Values estimated by a neural network (not calculations):

Q: What does ML-HSE06 + SOC give for the Si1−xGex (x = 0.90625)–Si1−xGex (x = 0.5) heterointerface, pseudomorphic on Si0.25Ge0.75(110) (remark: this method failed a lab check)?
A: The ΔEc (Si0.5Ge0.5 relative to Si0.09375Ge0.90625) is -0.14 eV.

Task: estimate the ML-HSE06 + SOC result for MgS0.3125Te0.6875/AlSb on InP(001) (remark: this method failed a lab check).
Answer: ΔEv (MgS0.3125Te0.6875 relative to AlSb) -1.32 eV

Q: What does an ML model of a dielectric-dependent hybrid + SOC give for the β-(InxGa1−x)2O3 (x = 0.125)–β-Al0.25In0.25Ga1.5O3 heterointerface, pseudomorphic on β-Al0.5In0.25Ga1.25O3(010) (remark: this method failed a lab check)?
A: The ΔEc (β-Al0.25In0.25Ga1.5O3 relative to β-In0.25Ga1.75O3) is 0.22 eV.

Q: What does ML-r2SCAN meta-GGA give for amorphous Ni51Ca49 oxide (remark: a learned potential made the glass)?
A: The dielectric constant κ (static) is 12.9.

Q: What does ML-r²SCAN+rVV10 give for Pb(111) on BeAl2O4(101) (olivine structure) (remark: this method failed a lab check)?
A: The interface separation energy is 0.54 J/m².

Q: What does ML-r2SCAN meta-GGA give for orthorhombic Sr3Y2P4 (Pnnm, No. 58)?
A: The clamped-ion permittivity ε∞ computed with the r2SCAN functional is 7.70.

Q: What does ML-r²SCAN+rVV10 with HSE06 band edges give for Fm-3m CsF(110) with a Fd-3m MgAl2O4(100) overlayer, lattice match 3?
A: The ΔEv (MgAl2O4 relative to CsF) is 0.56 eV.

Q: What does ML-HSE06 hybrid DFT give for amorphous Se45Ge28Te14Sb13 (remark: a learned potential made the glass)?
A: The predicted bandgap without tail states is 1.77 eV.

Task: estimate the ML-HSE06 hybrid DFT result for amorphous La0.64Si0.24Sr0.08Y0.04O1.25N0.22 (remark: a learned potential made the glass).
Answer: predicted Eg including tail states 4.04 eV

Task: estimate the ML-HSE06 hybrid DFT result for rhombohedral Rb3K3HgBr8 (R-3m, No. 166).
Answer: predicted energy gap 3.54 eV

Q: What does ML-r2SCAN meta-GGA give for the (105) surface of Pr4GeTe3 (I4/mmm)?
A: The surface energy σ is 0.62 J/m².

Task: estimate the ML-HSE06 hybrid DFT result for a C atom occupying a Sb lattice site in orthorhombic ordered In0.2Al0.8Sb (Imm2, No. 44) (remark: further charges may be stable).
Answer: trap level Et − Ev (0/-) 0.03 eV

Q: What does ML-r2SCAN meta-GGA give for Cu16O7N (Pmn21)?
A: The compression modulus is 94 GPa.

Task: estimate the ML-r²SCAN+U+rVV10 and HSE06 result for NiRuCl6 (R-3).
Answer: εs 6.7

Q: What does ML-r2SCAN meta-GGA give for the interface between MoN and CdS(10-10)?
A: The interfacial energy is -2.18 J/m².

Q: What does ML-r2SCAN meta-GGA give for amorphous Si75B18Ba7 oxide (remark: a learned potential made the glass)?
A: The dielectric constant κ (static) is 4.61.